Calculated results with some random noise added

approximate HSE06 hybrid DFT run on HfO2 [Pca21], C on O's site next to N on O's site finished: E_bind for C_O[2-] + N_O[1-] ⇌ (C_O–N_O)[3-] (positive if bound) = 0.12 eV